Surrogate-model predictions

We ran ML-estimated r2SCAN+rVV10 on Cu(001) on TiO2(110) (brookite structure) (remark: this method failed a lab check: a work of adhesion's change between two substrates) and found that its work of separation (WoS) is 0.92 J m-2.